README: all listed values are machine-learned estimates of what the stated method would give and should not be cited as calculations or measurements. Some random noise has been added.

According to ML-estimated r2SCAN, the relaxed adhesion energy (work per area to split the interface, minimized over which surface keeps the impurity) for Pt(001) bonded to RuO$_{2}$(101) with 7.5 N atoms per square nanometre in between (remark: not checked against measurements) equals 1.36 J/m2.
The ML-estimated r2SCAN value of the relaxed interfacial work of separation for an overlayer of TiN(001) on NiGe(210) with 1.0e15 B atoms per square centimetre at the buried interface (remark: not checked against measurements) is 1.3 J/m2.
Going by ML-estimated r2SCAN, the segregation energy per atom (most stable interface position minus a position inside the semiconductor) for a single B interstitial located at the SiGe(001)/ScB$_{2}$ (relaxed from COD 1510831) boundary (remark: an idealized interface) should be -3.19 eV.
The ML-estimated r2SCAN prediction for the dopant segregation energy (best interface site relative to the semiconductor interior, negative if the interface is preferred) of an extra N atom between lattice sites at the junction of CaGe (CrB type) and Si(110) (remark: an idealized interface) is -2.17 eV.
Method: ML-estimated HSE06; property: complex binding energy (neutral defects, positive if bound); structure: S in an interstitial position complexed with Cu in an interstitial position (S$_{\mathrm{i}}$–Cu$_{\mathrm{i}}$) in tetragonal tin monoxide; value: 0.51 eV.
For one Mo atom in an interstitial position at the boundary between Si(001) and a film of ScGe (remark: an idealized interface), the energy of segregation (dopant at the optimal interface site minus dopant in the semiconductor) at the ML-estimated r2SCAN level of theory is -2.9 eV.
The binding energy (positive means attraction) for neutral defects that ML-estimated HSE06 assigns to a vacancy–Ti defect pair (V_In–Ti_i) in CuAu-I ordered In0.5Ga0.5As (P-4m2, ordered alloy) is 3.62 eV.
The pair binding energy (neutral defects, isolated defects minus complex) for the Re–Fe complex (Re<sub>Cu</sub>–Fe<sub>i</sub>) in cuprite (Cu<sub>2</sub>O), according to ML-estimated HSE06, is 2.44 eV.
[ML-estimated HSE06] The Eb (positive if bound) for neutral pair from neutral constituents for the B(i)-H(i) complex in zinc-blende Si0.5Ge0.5 (atomically ordered alloy) is 2.8 eV.
We report the ML-estimated r2SCAN+rVV10 relaxed separation energy per unit area for the Cu(111)/Ti-terminated TiB$_{2}$(0001) junction incorporating H at 7.0 atoms per nm² (remark: this method has passed no lab check, and failed one on pairs that react) as about 3.1 J/m2.
The binding energy (positive if they attract) (between neutral defects) obtained with ML-estimated HSE06 for Si_Se-Br_Se in zinc-blende ZnSe (F-43m) is 2.0 eV.
The capture energy (drop in energy on adding one neutral interstitial to the neutral cluster) for the complex formed when a single Zr interstitial joins the As4V complex in diamond cubic Si (Fd-3m, cubic), according to ML-estimated HSE06, is about 1.6 eV.
With the ML-estimated HSE06 functional, the E_bind for neutral defects (energy cost of separating the pair) for a complex of Ta substituting for Mo and a Mn interstitial defect in molybdenite (MoS2) (P63/mmc, no. 194) works out to 1.42 eV.
Going by ML-estimated r2SCAN, the dopant segregation energy (positive if the dopant prefers the semiconductor interior to every interface site) for substitutional Sb on the Si site at an interface site in the Al (fcc)/Si(110) stack (remark: an idealized interface) should be -1.1 eV.
